compound, symmetry, method, result
Cu2S5Si2Zr, P-4, ML-r2SCAN+SOC, conduction-band spin splitting 0.1 meV
Ag5Al4Au7Ca3, P-62m, ML-r²SCAN, bulk modulus 87 GPa